Estimates, from a fitted model

For each compound: ML-estimated bulk modulus K [GPa]; ML-estimated room-temperature thermal conductivity [W/(m K)]; ML-estimated Young's modulus [GPa]; ML-estimated formation enthalpy [eV/atom]
S3 Zr2 | 83, 14.1, 114, -1.83
Fe1.04Mg0.96SiO4 | 143, 3.34, 170, -2.70
Cs1 O3 P1 | 23.6, 1.53, 29.8, -2.58
H2 N1 | 11.8, 4.27, 16.8, -0.13
C3 N2 | 24.4, 32.9, 47.8, 0.41
N17 V9 | 261, 28.5, 389, -0.59
NaAl₀.₈Fe₀.₂Si₂O₆ | 126, 5.3, 181, -3.03
Mn1 Ta4 | 215, 23.8, 221, -0.06
Cr₂.₉₂₅Ca₀.₀₈₁Mg₀.₀₆₉Ga₀.₀₄Al₁.₈₆Si₃O₁₂ | 182, 4.35, 265, -2.92
Hf1 Sr1 Te3 | 43.0, 0.68, 53, -1.33
Mn2Cd3C4O14 [C2/c] | 104, 2.67, 93, -1.65
As7 Eu1 Fe7 Rb1 | 55, 1.96, 89, -0.41
Eu1 Ni1 | 42.9, 15.3, 50.0, -0.21
Ce1 Pt1 Sb2 | 87, 6.9, 105, -0.98
K1 O12 Se2 Ta3 [No. 164] | 59, 2.16, 93, -2.29
Au1 Co3 | 174, 56, 173, 0.07